Machine-learning estimates, not calculations

1. monoclinic hafnia, beryllium in an interstitial position next to fluorine on the oxygen site (Beᵢ–F_{O}): ML-estimated HSE06 complex binding energy for F_{O} (q = +1) + Beᵢ (q = -2) -> (F_{O}-Beᵢ) (q = -1) (positive = bound) 1.03 eV